Estimated by a model fitted to DFT

{"formula": "4H-SiC", "sg": "P63mc", "case": "nearest-neighbor pair of an extra, interstitial Li atom and a Si atom occupying a C site", "xc": "estimated HSE06", "complex binding energy, Si_C(0) + Li_i(+1) → Si_C–Li_i(+1) [eV]": 0.36}
{"formula": "zircon-type HfSiO4", "case": "complex of an interstitial Mn atom and Ba occupying one Hf site at nearest-neighbour separation", "xc": "ML-HSE06", "binding energy for E_F pinned at the valence band's top [eV]": 0.36}
{"formula": "alpha-quartz GeO2", "sg": "P3121", "case": "B substituting for Ge paired with Mg substituting for Ge at nearest-neighbour distance", "xc": "estimated HSE06", "complex binding energy for total charge -3 [eV]": -1.24}
{"formula": "diamond cubic Si", "case": "Cr atom at an interstitial site beside Y substituting for Si", "xc": "surrogate HSE06", "E_B (neutral) [eV]": 1.53}
{"formula": "zinc-blende GaP", "sg": "F-43m", "case": "V_P defect as a nearest neighbour of the S_P substitutional defect", "xc": "ML-predicted HSE06", "binding energy (positive if they attract) (S_P(+1) + v_P(+1) → S_P–v_P(+2)) [eV]": -0.16}
{"formula": "monoclinic HfO2", "sg": "P21/c", "case": "Ni on Hf's site next to Sc on Hf's site", "xc": "ML-HSE06", "complex binding energy, Ni_Hf(+1) + Sc_Hf(0) → Ni_Hf–Sc_Hf(+1) [eV]": 0.53}
{"formula": "2H-WS2", "sg": "P63/mmc", "case": "Ta on W's site next to interstitial Cu", "xc": "surrogate HSE06", "association energy for Ta_W(-1) + Cu_i(+1) → Ta_W–Cu_i(0) [eV]": 0.64}
{"formula": "sphalerite (ZnS)", "case": "Mg_Zn-Zr_Zn complex", "xc": "ML-HSE06", "binding energy (positive if they attract) (Mg_Zn(0) + Zr_Zn(+2) → Mg_Zn–Zr_Zn(+2)) [eV]": 0.08}